Estimated by a model fitted to DFT

Q: What does ML-HSE06 give for interstitial K next to an O interstitial in baddeleyite-type HfO2?
A: The binding energy (positive if they attract) (between neutral defects) is 3.34 eV.